compound & method & remark & ε(0) \\
\hline
melt-quenched amorphous Zn$_{0.63}$Si$_{0.33}$In$_{0.04}$O$_{1.35}$ & ML-DFT-r2SCAN & a learned potential made the glass & 9.3 \\
melt-quenched amorphous Al$_{0.65}$Si$_{0.22}$Hf$_{0.13}$O$_{x}$N$_{y}$ (N/(N+O) = 0.45) & ML-DFT-r2SCAN & a learned potential made the glass & 10.6 \\
melt-quenched amorphous Si$_{0.49}$Ge$_{0.29}$Y$_{0.22}$O$_{1.89}$ & ML-DFT-r2SCAN & a learned potential made the glass & 7.30 \\
melt-quenched amorphous Si$_{0.65}$Sr$_{0.3}$P$_{0.05}$O$_{1.725}$ & ML-DFT-r2SCAN & a learned potential made the glass & 6.86 \\
melt-quenched amorphous Al$_{0.9}$Y$_{0.1}$O$_{1.5}$ & ML-DFT-r2SCAN & a learned potential made the glass & 9.5 \\
amorphous Ge49Sn20Ga18W13 oxide & ML-DFT-r2SCAN & a learned potential made the glass & 8.6 \\
amorphous Sb45As9Se19Te27 & ML-DFT-r2SCAN & a learned potential made the glass & 40.3 \\
amorphous Sn68Ga26Ge6 oxide & ML-DFT-r2SCAN & a learned potential made the glass & 13.7 \\